| Compound | Symmetry | Theory | Result |
|---|---|---|---|
| TaV4Mo2O14 | P63mc | ML-r2SCAN+U | formation energy -2.45 eV per atom |
| amorphous As<sub>32</sub>S<sub>8</sub>Sb<sub>32</sub>Te<sub>28</sub> | - | an ML model of a learned potential | density 5.51 g/cm³ |
| Sn3Pd2Pb3 | Cmcm | ML-DFT-r2SCAN | predicted band gap 0.00 eV |
| Zn<sub>2</sub>SnTe<sub>4</sub>(101) | I-42m, no. 121 | ML-r2SCAN+rVV10 | ionization energy 5.42 eV |